Compound & Space group & Functional & Result \\
\hline
Cd3C16Br2 & R-3m & ML-r2SCAN+rVV10 & energy of formation -0.2 eV/atom \\
WGe2/GaAs (110) interface & - & ML-DFT (r2SCAN) & interface energy 1.3 J/m² \\